Estimates for ideal, clean interfaces

| crystal | theory | remark | W_sep [J m⁻²] |
|---|---|---|---|
| monoclinic Pt3Si(10-1)/cubic KBr(100) | ML-estimated r2SCAN+rVV10 | this method failed a lab check: work of separation | 0.64 |